Surrogate-model predictions for real and hypothetical materials (not simulated directly)

Compound, Theory, Remark, Result
"CaSnO3/Y0.5Bi0.5ScO3 heterostructure, strained to KNbO3 (001)", an ML model of a dielectric-dependent hybrid + spin-orbit coupling, this method failed a lab check, ΔEc (Y0.5Bi0.5ScO3 relative to CaSnO3) 1.1 eV
"BaHf0.75Ti0.25O3/LaAl0.25Sc0.75O3 heterostructure, strained to LaGa0.5Y0.5O3 (001)", an ML model of a dielectric-dependent hybrid + spin-orbit coupling, this method failed a lab check, ΔEc (LaAl0.25Sc0.75O3 relative to BaHf0.75Ti0.25O3) 2.0 eV
NaTa0.5Sb0.5O3/NaTa0.75Nb0.25O3 on K0.5Ag0.5NbO3(001), an ML model of a dielectric-dependent hybrid + spin-orbit coupling, this method failed a lab check, ΔEc (NaTa0.75Nb0.25O3 relative to NaTa0.5Sb0.5O3) -0.7 eV
"β-(Al0.125Ga0.875)2O3/β-(In0.25Ga0.75)2O3 heterostructure, strained to β-Al0.5In0.25Ga1.25O3 (010)", an ML model of a dielectric-dependent hybrid + spin-orbit coupling, this method failed a lab check, ΔEc (β-In0.5Ga1.5O3 relative to β-Al0.25Ga1.75O3) -0.7 eV
"β-Al0.75In0.5Ga0.75O3/β-(Al0.75In0.25)2O3 heterostructure, strained to β-Ga2O3 (−201)", an ML model of a dielectric-dependent hybrid + spin-orbit coupling, this method failed a lab check, ΔEc (β-Al1.5In0.5O3 relative to β-Al0.75In0.5Ga0.75O3) 0.8 eV
"AgTaO3/YScO3 heterostructure, strained to Sr0.5Pb0.5Zr0.75Ti0.25O3 (001)", an ML model of a dielectric-dependent hybrid + spin-orbit coupling, this method failed a lab check, ΔEc (YScO3 relative to AgTaO3) 2.7 eV
"PbSnO3/Ba0.5Pb0.5ZrO3 heterostructure, strained to PbSnO3 (001)", an ML model of a dielectric-dependent hybrid + spin-orbit coupling, this method failed a lab check, ΔEc (Ba0.5Pb0.5ZrO3 relative to PbSnO3) 1.2 eV
"LaGa0.75Sc0.25O3/SrHf0.25Sn0.75O3 heterostructure, strained to KTaO3 (001)", an ML model of a dielectric-dependent hybrid + spin-orbit coupling, this method failed a lab check, ΔEc (SrHf0.25Sn0.75O3 relative to LaGa0.75Sc0.25O3) -1.5 eV